Machine-learning estimates for possibly hypothetical materials

Within ML-r2SCAN+U and HSE06, Cu4Si9Ge3O28 [Cm] is found to have a maximum polar-mode LO frequency ωLO of 1258 cm^-1.
SmZnAsO [R-3m] was studied in ML-HSE06, where its Δn equals 0.150.
Within ML-r2SCAN, AuPtMn [P4/mmm] is found to have a dip reflectance of 54.7 %.
GaIrTcHf [I-4m2] was studied in ML-r2SCAN, where its atomisation energy per atom including spin-orbit effects equals 5.97 eV atom⁻¹.
Within ML-r2SCAN, Rh2Ru12Sn3Ti3Ca6 [P1] is found to have a lightness (L*) of 78.0.
Within ML-r2SCAN, SnTiMg2 [P4/mmm] is found to have a reflectance at 633 nm of 52.3 %.
Within ML-r2SCAN+rVV10, zinc-blende BN(100) on a LaRh(010) substrate is found to have a shortest interatomic distance across the interface of 2.09 Å.
Within ML-HSE06, Ba2GeTe4(010) surface [P21/m] (from the bulk band edges) is found to have an electron affinity of 4.10 eV.